Predictions of a model fitted to DFT for possibly hypothetical materials (not calculations).

According to ML-r2SCAN meta-GGA, Rb3Zr2SnSb3O15 (space group P-3m1, no. 164) has a shear elastic modulus of 45.5 GPa. According to ML-r2SCAN+rVV10, RbAg2VS4 (space group Ama2, no. 40) has a shear elastic modulus of 8.5 GPa. At the ML-r2SCAN meta-GGA level, NbCuSn (space group P-62m, no. 189) shows a shear elastic modulus of 60 GPa. According to ML-r2SCAN+rVV10, Ba4MgInPt3Rh (space group Fm-3m, no. 225) has a shear elastic modulus of 18.2 GPa. At the ML-r2SCAN+rVV10 level, BiEr7Si16O42(O2)3 (space group P1, no. 1) shows a shear elastic modulus of 47.9 GPa. At the ML-r2SCAN meta-GGA level, CoNi4Ga5 (space group P4/mmm) shows a shear elastic modulus of 60 GPa. At the ML-r2SCAN meta-GGA level, Li3Mn2N2 (space group Pmma, no. 51) shows a shear elastic modulus of 55 GPa. At the ML-DFT (PBEsol) level, TiZn10Co4Os2 (space group Fm-3m, no. 225) shows a shear elastic modulus of 64 GPa.